Values estimated by a neural network for materials that may not exist (not simulated directly)

Calculations on glassy Pb–Sn–Sb (41 at.% Pb, 6 at.% Sn and 53 at.% Sb) with ML-r2SCAN+rVV10 (remark: a learned potential made the glass) yield a density of 7.45 g cm⁻³.

Calculations on glassy Al<sub>0.73</sub>Y<sub>0.21</sub>P<sub>0.06</sub>O<sub>x</sub> with ML-r2SCAN+rVV10 (remark: a learned potential made the glass) yield a density of 3.58 g cm⁻³.

Calculations on glassy As–Te–S (46 at.% As, 27 at.% Te and 27 at.% S) with ML-r2SCAN+rVV10 (remark: a learned potential made the glass) yield a density of 4.41 g cm⁻³.

With ML-r2SCAN+rVV10, we obtain for amorphous P57B29Ta14 oxide (remark: a learned potential made the glass) a density of 3.20 g cm⁻³.

With ML-r2SCAN+rVV10, we obtain for glassy Ta<sub>0.49</sub>Ge<sub>0.29</sub>Hf<sub>0.22</sub>O<sub>x</sub> (remark: a learned potential made the glass) a density of 6.85 g cm⁻³.

With ML-r2SCAN meta-GGA, we obtain for glassy Hf–B (17 at.% Hf and 83 at.% B) (remark: a learned potential made the glass) a density of 8.00 g cm⁻³.

With ML-r2SCAN+rVV10, we obtain for glassy Ga–Si–Te–S (9 at.% Ga, 6 at.% Si, 44 at.% Te and 41 at.% S) (remark: a learned potential made the glass) a density of 4.23 g cm⁻³.

With ML-r2SCAN+rVV10, we obtain for glassy Hf<sub>0.54</sub>Zr<sub>0.28</sub>Al<sub>0.13</sub>Si<sub>0.05</sub>O<sub>x</sub> (remark: a learned potential made the glass) a density of 7.36 g cm⁻³.

With ML-r2SCAN+rVV10, we obtain for glassy Ga–Zr–Se (27 at.% Ga, 6 at.% Zr and 67 at.% Se) (remark: a learned potential made the glass) a density of 4.66 g cm⁻³.

Calculations on a-Al–W (71 at.% Al and 29 at.% W) with ML-r2SCAN meta-GGA (remark: a learned potential made the glass) yield a density of 7.71 g cm⁻³.

Calculations on glassy Ta<sub>0.74</sub>B<sub>0.26</sub>O<sub>x</sub> with ML-r2SCAN+rVV10 (remark: a learned potential made the glass) yield a density of 6.40 g cm⁻³.

With ML-r2SCAN+rVV10, we obtain for amorphous Si40Y35B25 oxide (remark: a learned potential made the glass) a density of 3.44 g cm⁻³.